Machine-learning estimates, not calculations

| crystal | symmetry | case | theory | remark | result |
|---|---|---|---|---|---|
| monoclinic gallium oxide | - | silicon–chlorine complex (Si(O)–Cl(i)) | ML-predicted HSE06 hybrid DFT | shallow levels aren't counted | charge-state transition level (3+/+) referenced to the VBM 2.28 eV |
| beta-silicon carbide | - | indium–tin complex (In(Si)–Sn(C)) | ML-predicted HSE06 hybrid DFT | shallow levels aren't counted | acceptor ionization energy (0/−) 1.57 eV |
| m-hafnium oxide | - | scandium–selenium complex (Sc(Hf)–Se(O)) | ML-predicted HSE06 hybrid DFT | shallow levels aren't counted | charge-state transition level (+/−) referenced to the VBM 2.19 eV |
| alpha-quartz SiO2 | P3221 | Y on Si's site next to interstitial Cu | ML-predicted HSE06 hybrid DFT | shallow levels aren't counted | charge-state transition level (2+/+) referenced to the VBM 0.36 eV |
| cubic diamond (carbon) | - | complex formed by a substitutional nitrogen dopant and a substitutional vanadium dopant | ML-HSE06 hybrid DFT | shallow levels aren't counted | charge-state transition level (−/2−) referenced to the VBM 5.19 eV |
| monoclinic ZrO2 | P21/c | Mg on Zr's site next to Nb on Zr's site | ML-estimated HSE06 hybrid DFT | shallow levels aren't counted | charge-state transition level (2−/3−) referenced to the VBM 4.84 eV |